Estimates, from a fitted model

Columns: ML-estimated elastic constant C11 [GPa]; ML-estimated Debye temperature [K]; ML-estimated modulus of compression [GPa]
ScMn4In8 | 120 250 70
CeGaRh2 | 185 234 126
SrAl3 | 86 357 52
CeSbPd0.3Pt0.7 (P63/mmc) | 163 215 87
ordered Cs0.5Rb0.5Cl | 36.9 165 17.1
Ca2.99Ni0.01Fe1.96Al0.04Si3O12 | 286 726 156
Hf0.02Sc0.98Rh | 221 370 151
Fe2.925Sr0.0389Ba0.0421Mg0.069Al1.9Si3O12 | 300 705 176
Cu0.9977Si0.0023 | 170 343 139
Mn3In2(SiO4)3 | 261 546 156
BiTa3O9 | 241 384 132
Tb2Te2O7 (Fd-3m) | 158 341 98
Y2Ti2TeO10 | 253 505 150
Nb0.9W0.1 | 262 267 183
Ca3FeSn2O6 | 120 354 68
KBr0.18Cl0.82 | 39.0 215 17.6
ScNbSi | 188 416 123
NaMn3Ga6Cl25 | 25.3 179 14.4
Te0.14Y0.86 | 81 231 45.4
Sr2BeI2F4 | 64 207 32.1
NaCaN3O9 | 49.9 328 30.4
Gd3Ge2F13 | 114 309 70
Mn4Sb2Te9 | 55 159 28.3
Pt0.9Sn0.1 | 334 221 255